Neural-network predictions for possibly hypothetical materials (not calculations)

ML-r2SCAN predicts that amorphous Hf59La20Si11Al10 oxynitride with 35% N (remark: a learned potential made the glass) has a static dielectric constant ε_0 of 20.

ML-r2SCAN predicts that a-Na₀.₅₈Si₀.₃₂Sr₀.₁O₁.₀₃ (remark: a learned potential made the glass) has a static dielectric constant ε_0 of 8.

ML-r2SCAN predicts that a-Se₀.₄₆Ge₀.₂₂Te₀.₁₈Sb₀.₁₄ (remark: a learned potential made the glass) has a static dielectric constant ε_0 of 17.

ML-r2SCAN gives amorphous In72N28 oxide (remark: a learned potential made the glass) a static dielectric constant ε_0 of 15.

ML-r2SCAN gives amorphous Ti57Hf43 oxide (remark: a learned potential made the glass) a static dielectric constant ε_0 of 25.

ML-r2SCAN predicts that a-As₀.₆₅Se₀.₃₅ (remark: a learned potential made the glass) has a static dielectric constant ε_0 of 13.

ML-r2SCAN predicts that a-Se₀.₄₂Sb₀.₃Al₀.₂₈ (remark: a learned potential made the glass) has a static dielectric constant ε_0 of 17.

ML-r2SCAN gives amorphous Si90Mg10 oxynitride with 88% N (remark: a learned potential made the glass) a static dielectric constant ε_0 of 9.

ML-r2SCAN gives amorphous C46Al28P26 oxide (remark: a learned potential made the glass) a static dielectric constant ε_0 of 4.5.

ML-r2SCAN predicts that a-Hf₀.₄₉Sr₀.₄Si₀.₁₁O₁.₆ (remark: a learned potential made the glass) has a static dielectric constant ε_0 of 14.

ML-r2SCAN gives amorphous strontium silicon magnesium aluminum oxynitride (Sr₀.₆₂Si₀.₁₇Mg₀.₁₂Al₀.₀₉O₀.₈₁N₀.₂₇) (remark: a learned potential made the glass) a static dielectric constant ε_0 of 13.

ML-r2SCAN predicts that a-Al₀.₃₉P₀.₃₄Ca₀.₂₇O₁.₇ (remark: a learned potential made the glass) has a static dielectric constant ε_0 of 7.4.

ML-r2SCAN predicts that a-Sb₀.₅₄Se₀.₂₅S₀.₂₁ (remark: a learned potential made the glass) has a static dielectric constant ε_0 of 30.

ML-r2SCAN gives a-Sn₀.₃₆Ba₀.₃₂Zn₀.₃₂O₁.₃₆ (remark: a learned potential made the glass) a static dielectric constant ε_0 of 14.

ML-r2SCAN gives a-S₀.₄Ge₀.₃₉Si₀.₁₆Sb₀.₀₅ (remark: a learned potential made the glass) a static dielectric constant ε_0 of 14.

ML-r2SCAN gives a-In₀.₅Y₀.₂₄Mg₀.₁₇B₀.₀₉O₁.₄₂ (remark: a learned potential made the glass) a static dielectric constant ε_0 of 15.